Estimated by a model fitted to DFT

formula  symmetry  case  theory  remark  result
HfZrO4  Pc  C occupying one O site paired with the Ba-on-Hf substitution at nearest-neighbour distance, an ordered alloy  ML-estimated HSE06  -  binding energy for Ba_Hf(-2) + C_O(0) → Ba_Hf–C_O(-2) 0.93 eV
Cu2O  Pn-3m  C interstitial carrying total charge +4, cuprite  estimated r2SCAN  -  rate-limiting migration barrier 1.23 eV
Si  -  silicon self-interstitial paired with vanadium at an interstitial site  ML-estimated DFT-HSE06  -  E<sub>b</sub> (> 0 is attractive) for neutral pair from neutral constituents 2.46 eV
wurtzite GaN  -  nearest-neighbor pair of a Be_i interstitial and Re replacing a Ga atom  ML-predicted HSE06  -  binding energy associated with Re_Ga(-1) + Be_i(+2) → Re_Ga–Be_i(+1) 1.72 eV
α-Al2O3  -  C on Al's site next to Li on Al's site  surrogate HSE06  shallow levels aren't counted  ε(+2/+1) above the valence band maximum 0.48 eV
wurtzite AlN  -  Lu at a site normally held by Al with one Mn atom in place of a host Al atom as its nearest neighbour  surrogate HSE06  -  neutral-state association energy 0.2 eV
HfO2  Pca21  N atom at an interstitial site carrying total charge +3, polar orthorhombic  ML-estimated r2SCAN  -  hopping barrier for long-range diffusion 0.9 eV
wurtzite ZnO  -  nearest-neighbour configuration of C on the O sublattice and a single Cu atom replacing Zn  surrogate HSE06  -  binding energy (positive if they attract) (C_O(0) + Cu_Zn(0) → C_O–Cu_Zn(0)) 0.6 eV
zircon-type HfSiO4  -  Cd on Si's site next to Ge on Si's site  surrogate HSE06  shallow levels aren't counted  transition level above valence band (0/-1) 1.31 eV
tetragonal SrTiO3  I4/mcm  Al_Ti-Fe_Ti pair  estimated HSE06  -  binding energy (Fermi level at the conduction band's bottom) -0.12 eV
bulk hexagonal BN  -  vacancy on the B sublattice immediately neighbouring Cu substituting for B  estimated HSE06  shallow levels aren't counted  -1/-2 charge-state transition energy above the VBM 3.07 eV
β-Ga2O3  -  interstitial Si atom [+2]  surrogate r2SCAN  -  rate-limiting migration barrier 1.09 eV
wurtzite BeO  -  C_O substitution paired with Sr substituting for Be  surrogate HSE06  -  stabilization energy of the pair in C_O(-1) + Sr_Be(0) → C_O–Sr_Be(-1) 0.98 eV
ZrO2  P42/nmc  Al migration by the vacancy mechanism, tetragonal, on Zr's site, paired with a vacancy of Zr, charge -5  ML-r2SCAN  -  diffusion barrier 2.63 eV
SiGe  -  +2 state of interstitial S atoms, ordered zinc-blende  estimated HSE06  -  migration enthalpy 1.57 eV
zinc-blende GaAs  -  extra, interstitial manganese atom beside sulfur on the arsenic site  ML-estimated HSE06  shallow levels aren't counted  (+1/0) level measured from the valence band maximum 1.18 eV
zinc-blende InP  -  Ca at a site normally held by In adjacent to Ge substituting for In  surrogate HSE06  -  binding energy when E_F lies at the valence band's top 0.37 eV
MgO  Fm-3m  vacancy-mediated germanium diffusion, rock-salt, on Mg's site, paired with a vacancy of Mg, charge 0  ML-predicted r2SCAN  -  migration barrier 2.59 eV
rock-salt TiC  -  Pt on Ti moving with a neighbouring V_Ti  estimated r2SCAN  -  migration barrier 5.11 eV
4H-SiC  -  C monovacancy and an interstitial F atom on neighbouring sites  ML-predicted HSE06  shallow levels aren't counted  +2/+1 thermodynamic level (from VBM) 0.5 eV
zinc-blende GaP  -  Be at a site normally held by Ga next to Cl occupying one P site  surrogate HSE06  -  pair binding energy at total charge -1 0.55 eV
β-Si3N4  -  As-on-Si substitution and one Al atom in place of a host Si atom side by side  estimated HSE06  shallow levels aren't counted  transition level above valence band (+1/0) 0.05 eV
ZrSiO4  I41/amd  interstitial Ni diffusion, zircon-type, charge +3  ML-predicted r2SCAN  -  activation energy for migration 0.58 eV
rhombohedral perovskite LaAlO3  -  nearest-neighbor pair of interstitial Li and interstitial F  ML-HSE06  -  equilibrium binding energy at the valence band's top 0.27 eV
alpha-quartz SiO2  P3221  extra, interstitial nitrogen atom beside substitutional gallium on the oxygen sublattice  estimated HSE06  -  binding energy of the neutral pair 3.5 eV
ZnTe  F-43m  gold migration by the interstitial mechanism, zinc-blende, charge +1  estimated HSE06  -  migration enthalpy 0.39 eV
bixbyite Sc2O3  -  P on Sc's site next to Zn on Sc's site  estimated HSE06  shallow levels aren't counted  distance of the +3/+2 level below the conduction band 5.22 eV
cubic CaF2  -  Zn on the Ca sublattice paired with Be on the Ca sublattice at nearest-neighbour distance  estimated HSE06  shallow levels aren't counted  transition level for +2/+1 relative to the VBM 0.91 eV
sinoite (Si2N2O)  -  Ga occupying one O site and a single Li atom replacing Si on neighbouring sites  ML-predicted HSE06  shallow levels aren't counted  ε(-3/-4) measured down from the conduction band edge 0.98 eV
α-quartz GeO2  -  Nb on Ge's site next to interstitial Li  ML-HSE06  -  binding energy for Nb_Ge(+1) + Li_i(+1) → Nb_Ge–Li_i(+2) -0.58 eV
bixbyite In2O3  -  interstitial Ge in the +2 charge state  surrogate r2SCAN  -  migration energy 1.39 eV
BAs  F-43m  C migration by the vacancy mechanism, zinc-blende, on B's site, paired with a vacancy of B, charge -2  ML-predicted r2SCAN  -  migration barrier 3.43 eV